compound, space group, functional, result
(101)-oriented triclinic C₁₆H₁₃N₃ surface, P1̄, ML-DFT-r2SCAN, VBM depth below vacuum 5.35 eV
monolayer MoSSe (Se side down) on ZrSiTe, -, ML-r²SCAN+rVV10, work of adhesion W_adh for rigid separation 0.29 J/m^2